{"compound": "amorphous Zn₂₄.₉Sn₁₃.₅Ga₃.₈O₅₇.₇", "method": "ML-r²SCAN", "remark": "a learned potential made the glass", "static k value": 14}